# Properties predicted by machine learning

C6H10INO2 in P-1, #2 by ML-r²SCAN+rVV10 shifted to the HSE06 gap → RI (long-wavelength limit) 1.7
YInAl2S6 in C2/c by ML-r2SCAN → universal anisotropy factor AU 0.5
Hf3Mn4Ni in P4/mmm, #123 by ML-r2SCAN → formation energy E_f calculated with spin–orbit coupling (SOC) -0.1 eV atom⁻¹
ordered KBa0.5Ca0.5F3 in P21/c, #14 by ML-r²SCAN + spin-orbit coupling → valence-band spin-splitting coefficient α 0.000 eV Å